At the ML-r²SCAN level, the rhombohedral Ba8O27Sb10(11-20) surface (space group R-3) shows a surface energy σ of 0.50 J/m².
At the ML-r2SCAN+rVV10 with HSE06 band edges level, I4/mmm XeF2(211) on P21 HfZrO4(001) [ferroelectric hafnia (100)] shows a valence-band edge of XeF2 above that of HfZrO4 of -0.29 eV.
According to ML-r²SCAN, the monoclinic Cd3HgLiRuS2Te4(10-2) surface (space group P2_1/c) has an ionization potential (IP) of 5.00 eV.
According to ML-r2SCAN+rVV10, rhombohedral AsLiSe2 (space group R-3m) has an E_f of -0.59 eV atom⁻¹.
At the ML-HSE06 level, tetragonal Br4I2K2Tc (space group I4/mmm) shows an estimated E_gap of 2.21 eV.
According to ML-r²SCAN, rhombohedral Ce3MgNiS10Sc3 (space group R-3) (remark: without LO-TO splitting) has a top zone-centre optical mode of 354 cm^-1.
According to ML-r²SCAN, the (11-21) surface of SrPdSn (space group P-6m2) has a surface energy σ of 0.75 J/m².
According to ML-r2SCAN with HSE06 band edges, O-site Cl in orthorhombic AlFeO3 (space group Cmcm) (growth conditions giving the lowest defect formation energy) (remark: further charges may be stable) has a defect formation energy E^f for a mid-gap Fermi level of 2.19 eV.
According to ML-r2SCAN+rVV10, the orthorhombic COs2TeY(001) surface (space group Cmcm) has an electron work function of 3.66 eV.
At the ML-r²SCAN level, a-SiO2/(V,Sn)O_x/a-HfO2 (V:Sn = 75:25 in the interlayer) (remark: a learned potential made the glass; this method failed a lab check; the HfO2 is largely crystalline) shows a shift in threshold voltage of -0.178 V.
According to ML-r²SCAN, the tetragonal Be2S4TeZn3(100) surface (space group I-4m2) (from the bulk band edges) has an ionization potential (IP) of 5.52 eV.
At the ML-r²SCAN level, Cu5GeBi4PdAu5 (space group P-3m1) shows a bulk modulus of 99 GPa.
According to ML-r2SCANh, monoclinic Ag2Na4PbSe6Sn (space group Cm) has an ε_inf of 6.16.
According to ML-HSE06, orthorhombic AgCl4LiMn (space group Imma) has an estimated E_gap of 4.37 eV.
At the ML-HSE06 level, a H interstitial defect in orthorhombic barium dititanate (BaTi2O5) (space group Pnma) (remark: further charges may be stable) shows a trap level E_t − E_v (1+/0) of 3.81 eV.
At the ML-HSE06 level, Nd-site Mg in triclinic BrMoNdO4 (space group P-1) (remark: further charges may be stable; 4f levels left out) shows a trap level E_t − E_v (1+/0) of 0.53 eV.